Surrogate-model predictions

formula	symmetry	system	theory	remark	result
HfZrO4	Pc	O interstitial paired with a Te substitutional on O, an ordered alloy	surrogate HSE06	-	complex binding energy (energy cost of separating the pair) for Te_{O}^•••• + O_{i}^× -> (Te_{O}–O_{i})^•••• 2.52 eV
wurtzite ZnO	P63mc	As on Zn's site next to Ta on Zn's site	estimated HSE06	-	complex binding energy (energy cost of separating the pair) for As_{Zn}^•• + Ta_{Zn}^••• -> (As_{Zn}–Ta_{Zn})^••••• -2.16 eV
GaN	-	interstitial Mn paired with a W substitutional on Ga	estimated HSE06	shallow levels aren't counted	transition level ε(1+/2+) measured from the VBM 1.85 eV
β-Ga2O3	C2/m	Hf substitutional on Ga paired with a B substitutional on Ga	ML-HSE06	shallow levels aren't counted	transition level ε(1+/2+) measured from the VBM 0.28 eV
alpha-quartz SiO2	-	interstitial Cr paired with a vacancy on the O sublattice	estimated HSE06	shallow levels aren't counted	transition level ε(1+/2+) measured from the VBM 2.64 eV
CaF2	Fm-3m	In on Ca's site next to interstitial Li	estimated HSE06	shallow levels aren't counted	transition level ε(2-/0) measured from the VBM 9.37 eV
InP	-	Ga substitutional on P paired with a F substitutional on P	ML-predicted HSE06	shallow levels aren't counted	transition level ε(1+/2+) measured from the VBM 0.33 eV
wurtzite AlN	P63mc	C on Al's site next to La on Al's site	surrogate HSE06	-	complex binding energy (energy cost of separating the pair) for C_{Al}′′′ + La_{Al}^× + 2 e⁻ -> (C_{Al}–La_{Al})′′′′′ 1.32 eV